* monoclinic magnesium zinc selenide MgZnSe2 (space group Cm), (011) surface: ML-r²SCAN+rVV10 valence band maximum below the vacuum level 6.26 eV
* orthorhombic scandium gallium phosphide ScGaP2 (space group Pna21), (100) surface: ML-r2SCAN valence band maximum below the vacuum level 5.25 eV
* tetragonal potassium vanadium nitride KVN2 (space group I-42d), (101) surface: ML-r2SCAN valence band maximum below the vacuum level 3.06 eV
* tetragonal barium indium oxide Ba3In2O6 (space group I4/mmm), (101) surface: ML-r2SCAN valence band maximum below the vacuum level 4.46 eV
* tetragonal Si5O4Se6 (space group P42/m), (101) surface: ML-r2SCAN valence band maximum below the vacuum level 6.20 eV
* triclinic rubidium sodium bismuth sulfide Rb2NaBi3S6 (space group P-1), (010) surface: ML-r²SCAN+rVV10 valence band maximum below the vacuum level 4.72 eV
* InGaS3 (space group P61), (11-20) surface: ML-r2SCAN valence band maximum below the vacuum level 6.38 eV
* orthorhombic SiTeF2 (space group Pna21), (120) surface: ML-r2SCAN valence band maximum below the vacuum level 6.49 eV
* trigonal titanium manganese platinum oxide TiMn2Pt3O12 (space group P-31m), (0001) surface: ML-r2SCAN valence band maximum below the vacuum level 7.26 eV
* triclinic calcium yttrium oxide Ca2Y2O5 (space group P-1), (010) surface: ML-r2SCAN valence band maximum below the vacuum level 4.65 eV
* monoclinic calcium yttrium antimonide Ca3Y2Sb4 (space group P21), (111) surface: ML-r²SCAN+rVV10 valence band maximum below the vacuum level 3.99 eV
* monoclinic Ca3SbP (space group P21/c), (10-4) surface: ML-r²SCAN+rVV10 valence band maximum below the vacuum level 3.45 eV